According to ML-PBEsol, NdCuO2 (P4/mmm) (remark: 4f moments left out) has a saturation magnetization of 0.004 T.